Machine-learning estimates, not calculations

Within surrogate r2SCAN+rVV10, a film of ZnAl₂O₄(110) on BiFeO₃(112̄0) is found to have an interface separation energy of 3.39 J m-2.

Fd-3m ZrMo2(111) on P63/mmc WS2(0001) was studied in surrogate r2SCAN+rVV10 (remark: this method failed a lab check: work of separation), where its interface separation energy equals 1.84 J m-2.

a film of ZrIr₃(100) on TiTe₂(0001) was studied in surrogate r2SCAN+rVV10, where its interface separation energy equals 1.9 J m-2.

P63/mmc Hf(10-10) on Im-3m W(100) was studied in surrogate r2SCAN+rVV10, where its interface separation energy equals 5.82 J m-2.

a film of Ta₂GaC(0001) on tetragonal YSi₂(103) was studied in surrogate r2SCAN+rVV10, where its interface separation energy equals 3.84 J m-2.

Fm-3m MgSe(100) on Fd-3m Ge(110) was studied in surrogate r2SCAN+rVV10, where its interface separation energy equals 0.63 J m-2.

Within surrogate r2SCAN+rVV10, a film of SrSi₆N₈(100) on PbBrF(001) is found to have an interface separation energy of 0.58 J m-2.

Within surrogate r2SCAN+rVV10, a film of Rh₂P(110) on La₃TaO₇(001) (remark: this method failed a lab check: work of separation) is found to have an interface separation energy of 1.46 J m-2.

Within surrogate r2SCAN+rVV10, a film of TiAl₃(101) on Cs₂PtCl₆(110) (remark: this method failed a lab check: work of separation) is found to have an interface separation energy of 1.36 J m-2.

Within surrogate r2SCAN+rVV10, a film of trigonal La₂O₃(0001) on Bi₂O₂Te(101) is found to have an interface separation energy of 0.46 J m-2.

a film of AlInN₂(100) [wurtzite (11-20)] on Rb₂Te(111) was studied in surrogate r2SCAN+rVV10, where its interface separation energy equals 0.42 J m-2.

a film of LaCuO₃(101̄4) on BP(110) was studied in surrogate r2SCAN+rVV10 (remark: this method failed a lab check: work of separation), where its interface separation energy equals 3.02 J m-2.

the Ca(001)–TaC(001) interface was studied in surrogate r2SCAN+rVV10 (remark: this method has passed no lab check, and failed one on pairs that react), where its work of interfacial separation per unit area equals 1.52 J m-2.

a film of TiIr₃(100) on AlB₂(101̄2) was studied in surrogate r2SCAN+rVV10, where its interface separation energy equals 5.19 J m-2.

Within surrogate r2SCAN+rVV10, a film of Mo₂B(001) on TlBr(110) (remark: this method failed a lab check: work of separation) is found to have an interface separation energy of 1.28 J m-2.

a film of V₃B₄(110) on Ir₂P(110) was studied in surrogate r2SCAN+rVV10, where its interface separation energy equals 4.22 J m-2.

Within surrogate r2SCAN+rVV10, P6/mmm ScB2(0001) on C2/m Pt3Si(10-1) is found to have an interface separation energy of 4.52 J m-2.

a film of Cr₃Si(110) on TbZn(111) was studied in surrogate r2SCAN+rVV10, where its interface separation energy equals 3.88 J m-2.

a film of LaB₆(111) on DyH₂(111) was studied in surrogate r2SCAN+rVV10, where its interface separation energy equals 1.59 J m-2.

Within surrogate r2SCAN+rVV10, a film of Au(100) on Ba₃Nb₂O₈(011̄2) (remark: this method failed a lab check: work of separation) is found to have an interface separation energy of 0.55 J m-2.

a film of PdHg(101) on KHoS₂(101̄4) was studied in surrogate r2SCAN+rVV10 (remark: this method failed a lab check: work of separation), where its interface separation energy equals 0.82 J m-2.

Within surrogate r2SCAN+rVV10, a film of ZrTe₃(101̄) on Ag₂F(101̄0) is found to have an interface separation energy of 0.84 J m-2.

Fm-3m LaBi(100) on R-3m MgCN2(01-12) was studied in surrogate r2SCAN+rVV10 (remark: this method failed a lab check: work of separation), where its interface separation energy equals 0.54 J m-2.

Within surrogate r2SCAN+rVV10, a film of KMgH₃(110) on ZnGeAs₂(110) is found to have an interface separation energy of 1.08 J m-2.

Fm-3m Cu(100) on F-43m ScPtSb(100) was studied in surrogate r2SCAN+rVV10 (remark: this method failed a lab check: work of separation), where its interface separation energy equals 2.1 J m-2.

Within surrogate r2SCAN+rVV10, a film of NiS(112̄0) on NaInSe₂(101̄4) (remark: this method failed a lab check: work of separation) is found to have an interface separation energy of 0.43 J m-2.

the Ta(110)–WO₃(010) interface was studied in surrogate r2SCAN+rVV10 (remark: this method failed a lab check: a work of adhesion's change between two substrates), where its work of interfacial separation per unit area equals 2.9 J m-2.

a film of TiGa₃(001) on Rh(110) was studied in surrogate r2SCAN+rVV10, where its interface separation energy equals 4.81 J m-2.

a film of Zr₂Si(101) on KCl(100) was studied in surrogate r2SCAN+rVV10 (remark: this method failed a lab check: work of separation), where its interface separation energy equals 0.67 J m-2.

Within surrogate r2SCAN+rVV10, a film of HfB₂(0001) on InSb(111)A (remark: this method failed a lab check: work of separation) is found to have an interface separation energy of 2.97 J m-2.

a film of Au(100) on BaNb₇O₉(001) was studied in surrogate r2SCAN+rVV10, where its interface separation energy equals 1.42 J m-2.

Within surrogate r2SCAN+rVV10, Pnma FeB(210) on Fdd2 Au2O3(110) (remark: this method failed a lab check: work of separation) is found to have an interface separation energy of 3.95 J m-2.